The numbers that follow are not calculations or measurements: all are machine-learned estimates of what the specified method would give. Some random noise has been added.

For the Ta interstitial at the interface between tantalum and silicon (001) (remark: an idealized interface), we find the ML-DFT-r2SCAN solute segregation energy (energy with the dopant at its preferred interface site less that with it in the semiconductor) to be about -2.72 eV.
At the ML-DFT-HSE06 level, the E_b (neutral defects, isolated defects minus complex) for an As dopant on an O site complexed with a Si dopant on an O site (As_O–Si_O) in cubic Y2O3 (Ia-3) is 1.1 eV.
Estimated film-substrate work of separation (including relaxation, with the impurity remaining on the surface where it is more stable) for magnesium (0001) on calcium hexaboride-type lanthanum hexaboride (111) with a sheet density of 3.4e14 B atoms per cm² where the two meet (remark: this method has passed no lab check, and failed one on pairs that react) (ML-r2SCAN+rVV10): 1.72 J/m².
In ML-DFT-HSE06, the binding energy of the complex (neutral defects, positive means attraction) associated with interstitial Mo next to interstitial W in monoclinic ZrO2 (P21/c) is 0.6 eV.
The interfacial dopant segregation energy obtained with ML-DFT-r2SCAN for Mg at a site normally held by Si sitting between the Mo3Ga film and the silicon (110) surface (remark: an idealized interface) is -3.5 eV.
Modelling Ta3Sn on silicon (110) with an extra Ti atom between lattice sites at the interface (remark: an idealized interface) with ML-DFT-r2SCAN, one finds that the best-site segregation energy (interface minus semiconductor interior) is about -2.53 eV.
[ML-DFT-HSE06] The pairing energy for neutral defects (energy cost of separating the pair) for a pair made of a S dopant on a N site and a P dopant on a N site (S_N–P_N) in alpha-gallium(III) nitride is about 0.7 eV.
For reference, the ML-DFT-r2SCAN interface segregation energy (lowest-energy interface site minus semiconductor bulk site) for substitutional P on the Si site at the buried interface of NbIr (relaxed from COD 2310164)-covered silicon (110) (remark: an idealized interface) is -1.1 eV.
For the pair binding energy (energy cost of separating the pair) for neutral defects for the V_O-Fe_Hf complex in o-HfO₂ (Pca2₁, #29), the ML-DFT-HSE06 value is 4.35 eV.
The predicted binding energy (positive if they attract) (between neutral defects) for the Mg_Zn–N_Te center in cubic TeZn, using ML-DFT-HSE06, is 0.9 eV.
In ML-r2SCAN+rVV10, the relaxed work of separation (impurity left on the energetically preferred surface) associated with a film of tungsten (110) on Co2Si-type dinickel silicide (210) with B at 2.4 atoms per nm² at the interface (remark: this method has passed no lab check, and failed one on pairs that react) is 4.50 J/m².
The ML-r2SCAN+rVV10 prediction for the work of separation after relaxation of a layer of titanium nitride (001) on a substrate of rock salt-type sodium chloride (001) with F at an areal density of 6.5 nm^-2 sandwiched between them (remark: this method failed a lab check: a work of adhesion's change between two substrates) is about 0.72 J/m².
The pairing energy (neutral pair from neutral constituents, energy released on pairing) that ML-DFT-HSE06 assigns to Y on Si's site next to interstitial Sc in diamond cubic Si (Fd-3m) is 2.23 eV.
For the gallium (010)/rock salt-type sodium fluoride (001) interface with S at 7.7 atoms per nm² (remark: not checked against measurements), the ML-DFT-r2SCAN relaxed work of separation (impurity left on the energetically preferred surface) is 0.33 J/m².
Based on ML-DFT-r2SCAN, the interface segregation energy (referenced to the dopant inside the semiconductor, negative if the best interface site attracts it) for a single Hf interstitial placed at the nickel germanide-on-silicon (001) interface (remark: an idealized interface) is estimated at -2.5 eV.
We report the ML-DFT-HSE06 binding energy (positive if they attract) (between neutral defects) for the Al-Mn pair (Al_i–Mn_i) in diamond-cubic Ge (Fd-3m, No. 227) as 2.07 eV.
Based on ML-DFT-HSE06, the binding energy (positive if they attract) (between neutral defects) for the sulfur-gold pair (S_O–Auᵢ) in ferroelectric orthorhombic HfO₂ is estimated at about 0.68 eV.
